Machine-learning estimates, not calculations

Formula, Space group, System, Theory, Migration barrier [eV]
ordered ferroelectric Hf0.5Zr0.5O2, Pc, "Se_i migration, 6+ charge state", estimated HSE, 2.61
zinc-blende GaSb, F-43m, "vacancy-mediated W diffusion on the Ga sublattice, 1- charge state", surrogate r²SCAN, 1.9